Estimated by a model fitted to DFT

Compound; Method; Remark; Result
La(001) on YTaO4(−111) (M′-fergusonite structure); estimated r²SCAN+rVV10; this method failed a lab check: a work of adhesion's change between two substrates; interfacial cleavage energy 1.26 J m⁻²
Pm-3m NbIr3(110) on I-42d AgInSe2(101); estimated r²SCAN+rVV10; this method failed a lab check: work of separation; work of separation (WoS) 2.53 J m⁻²
RuAl(110) (Pm-3m)/GaAs(110) (F-43m) stack; estimated r²SCAN+rVV10; this method failed a lab check: work of separation; work of separation (WoS) 2.22 J m⁻²
Ti2GaN(0001) (P6_3/mmc)/Ba3GeO(010) (Pnma) stack; estimated r²SCAN+rVV10; this method failed a lab check: work of separation; work of separation (WoS) 1.65 J m⁻²
Fdd2 Sr3P4(010) on C2/c GdNbO4(010); estimated r²SCAN+rVV10; -; work of separation (WoS) 0.9 J m⁻²
TiO2(101) (P4_2/mnm)/ScBO3(10-11) (R-3c) stack; estimated r²SCAN+rVV10; -; work of separation (WoS) 1.04 J m⁻²
Fm-3m TaN(100) on P21/m NbSe3(10-1); estimated r²SCAN+rVV10; -; work of separation (WoS) 1.14 J m⁻²
Pa(110) (I4/mmm)/GaN(11-20) (P6_3mc) stack; estimated r²SCAN+rVV10; this method failed a lab check: work of separation; work of separation (WoS) 3.59 J m⁻²
Ba(110) coating on Mn5Si3-structured Ti5Si3(10−10); estimated r²SCAN+rVV10; this method has passed no lab check, and failed one on pairs that react; interfacial cleavage energy 1.85 J m⁻²
MgO(100) (Fm-3m)/KAs(001) (P2_12_12_1) stack; estimated r²SCAN+rVV10; -; work of separation (WoS) 0.3 J m⁻²
La(0001) (P6_3/mmc)/V2B3(111) (Cmcm) stack; estimated r²SCAN+rVV10; -; work of separation (WoS) 3.13 J m⁻²
Fd-3m LaRu2(110) on Fd-3m C(110); estimated r²SCAN+rVV10; this method failed a lab check: work of separation; work of separation (WoS) 4.46 J m⁻²